Estimated by a model fitted to DFT

## TiTc(100) [Pm-3m]/CaCd2As2(0001) [P-3m1]
estimated r2SCAN+rVV10 results
remark: this method failed a lab check: work of separation
work per unit area to separate the interface into two free surfaces: 2.28 J/m^2

## Fm-3m Cu(100) on R-3m NaInSe2(10-14)
estimated r2SCAN+rVV10 results
remark: this method failed a lab check: work of separation
work per unit area to separate the interface into two free surfaces: 1.18 J/m^2

## Sn(100) on Al-ended Nb2AlC(0001) (211 MAX structure)
estimated r2SCAN+rVV10 results
remark: this method has passed no lab check, and failed one on pairs that react
reversible work per unit area to separate the interface into two free surfaces: 1.84 J/m^2

## Ti3AlN(110) [Pm-3m]/V3Sn(100) [Pm-3n]
estimated r2SCAN+rVV10 results
work per unit area to separate the interface into two free surfaces: 4.26 J/m^2

## Ta3S2(010) [Aem2]/ZnSnO3(11-20) [R3c]
estimated r2SCAN+rVV10 results
remark: this method failed a lab check: work of separation
work per unit area to separate the interface into two free surfaces: 1.28 J/m^2

## FeNi3(110) [Pm-3m]/CsBr(110) [Pm-3m]
estimated r2SCAN+rVV10 results
remark: this method failed a lab check: work of separation
work per unit area to separate the interface into two free surfaces: 0.59 J/m^2

## K(110) on MgF2(110) (rutile structure)
estimated r2SCAN+rVV10 results
remark: this method failed a lab check: a work of adhesion's change between two substrates
reversible work per unit area to separate the interface into two free surfaces: 0.43 J/m^2

## LaPd3(111) [Pm-3m]/K3Sb(0001) [P63/mmc]
estimated r2SCAN+rVV10 results
remark: this method failed a lab check: work of separation
work per unit area to separate the interface into two free surfaces: 1.09 J/m^2